Wherever a method is named below, the value is a machine-learned estimate of what it would give, not a calculation or measurement. Some random noise has been added.

According to ML-predicted r2SCAN, the segregation energy (best interface site versus semiconductor bulk, negative values favour pile-up) for an interstitial Zn atom placed at the ZrMo2-on-SiGe(110) interface (remark: an idealized interface) equals about -3.2 eV.
The ML-predicted HSE06 value of the neutral-pair binding energy (positive when the pair is more stable than its separate neutral parts) for the 1NN complex of the C interstitial with an interstitial Ni atom in ZrSiO4 is 4.10 eV.
Based on ML-predicted r2SCAN, the relaxed interfacial work of separation for the TiN(001)/bixbyite-type Y2O3(110) interface after the addition of 1.0e15 Cr atoms per square centimetre (remark: not checked against measurements) is estimated at 2.2 J/m².
For an interstitial N atom directly beside Nb on the W sublattice in bulk 2H-WSe2, the pair binding energy (energy of the isolated neutral defects minus that of the neutral pair) expected from ML-predicted HSE06 is about 1.0 eV.
The work of adhesion (energy per area to part the interface into relaxed surfaces, leaving the impurity where the energy is lower) obtained with ML-predicted r2SCAN+rVV10 for Au(111) on Re-ended ReB2(0001) (rhenium diboride structure) with S at an areal density of 3.9 nm^-2 where the two meet (remark: this method has passed no lab check, and failed one on pairs that react) is 1.17 J/m2.
For a complex of Sr substituting for Ge and the Sc interstitial at nearest-neighbour separation in SiGe (F-43m), the binding energy (separated minus paired, all defects neutral) expected from ML-predicted HSE06 is about 3.04 eV.
The entry for the Bi-on-Ge substitution at the Ge(001) face beneath a layer of amorphous La2O3 (remark: an idealized interface; a learned potential made the glass) records the ML-predicted r2SCAN segregation energy per atom (most stable interface position minus a position inside the semiconductor) as -0.90 eV.
Turning to an extra Pd atom between lattice sites at an interface site in the amorphous Zr0.9Y0.1O1.95/Si(001) stack (remark: an idealized interface; a learned potential made the glass), the ML-predicted r2SCAN segregation energy (best interface site versus semiconductor bulk, negative values favour pile-up) amounts to about -0.38 eV.
Going by ML-predicted r2SCAN, the best-site segregation energy for one Ti atom in an interstitial position at the buried interface of YB2 (relaxed from COD 1510853)-covered Ge(001) (remark: an idealized interface) should be -2.52 eV.
Note on the nearest-neighbour configuration of one Cu atom in an interstitial position and F at a site normally held by O in rutile GeO2: binding energy (drop in energy from two distant neutral defects to one neutral pair) with ML-predicted HSE06 is -0.16 eV.
Q: What is the ML-predicted r2SCAN relaxed work of separation (impurity left on the energetically preferred surface) for TiN(001) in contact with Mo-ended A15-type Mo3Si(110) across an interface containing Ti impurities at 1.3e15 cm⁻² (remark: not checked against measurements)? A: 1.8 J/m2.
Note on Ru(0001) on fluorite-type SrF2(110) with 8.5 Si atoms per square nanometre between them (remark: this method failed a lab check: a work of adhesion's change between two substrates): work of adhesion (energy per area to part the interface into relaxed surfaces, leaving the impurity where the energy is lower) with ML-predicted r2SCAN+rVV10 is 0.6 J/m².
Modelling the Pt interstitial at the Pb (fcc)/Si(001) interface (remark: an idealized interface) with ML-predicted r2SCAN, one finds that the interface segregation energy (referenced to the dopant inside the semiconductor, negative if the best interface site attracts it) is -2.0 eV.
If you need the relaxed adhesion energy (work per area to split the interface, minimized over which surface keeps the impurity) for CuPd(110) bonded to rutile-type RuO2(100) with 3.1 Al atoms per square nanometre in between (remark: this method has passed no lab check, and failed one on pairs that react), ML-predicted r2SCAN+rVV10 gives 1.7 J/m2.
Turning to the VSi2 (CrSi2 type)/Ge(110) interface with Si on a host lattice site (remark: an idealized interface), the ML-predicted r2SCAN best-site segregation energy amounts to about -0.15 eV.
